Surrogate-model predictions

Within surrogate HSE, Ba on C's site next to interstitial Cu in 3C-SiC in F-43m (remark: shallow levels aren't counted) is found to have an E(+/2+) - E_VBM of 0.57 eV.